Neural-network predictions for real and hypothetical materials (not calculations).

ML-DFT (r2SCAN) run on ScAg4 on ZnO(0001) finished: interfacial energy γ = -1.72 J/m^2
ML-DFT (r2SCAN) run on TaMoN/CdZnTe2 (110) interface finished: interfacial energy γ = 0.48 J/m^2
ML-DFT (r2SCAN) run on TaNi2Ga/indium phosphide (100) interface finished: interfacial energy γ = 0.52 J/m^2
ML-DFT (r2SCAN) run on ZrRu2/4H-SiC (0001) interface finished: interfacial energy γ = 0.88 J/m^2